- Ti-ended Ti₂AlN (0001) covered by Ni (001): ML-r²SCAN+rVV10 (remark: this method failed a lab check) ideal work of separation 5.8 J/m^2
- Si-ended Ti₃SiC₂ (0001) covered by Zn (0001): ML-r²SCAN+rVV10 (remark: this method failed a lab check) ideal work of separation 1.7 J/m^2
- YAlO₃ (010) covered by In (101): ML-r²SCAN+rVV10 (remark: this method failed a lab check) ideal work of separation 1.4 J/m^2
- LiYF₄ (101) covered by Cu (001): ML-r²SCAN+rVV10 (remark: this method failed a lab check) ideal work of separation 0.5 J/m^2
- TaN-ended ε-TaN-structured TaN (11−21) covered by Pd (111): ML-r²SCAN+rVV10 (remark: this method failed a lab check) ideal work of separation 3.6 J/m^2
- RhSi (110) covered by Ir (001): ML-r²SCAN+rVV10 (remark: this method failed a lab check) ideal work of separation 4.5 J/m^2
- MoO₂ (010) covered by TiAl (101): ML-r²SCAN+rVV10 (remark: this method failed a lab check) ideal work of separation 3.3 J/m^2
- Si₂N₂O (110) covered by TiN (001): ML-r²SCAN+rVV10 (remark: this method failed a lab check) ideal work of separation 1.6 J/m^2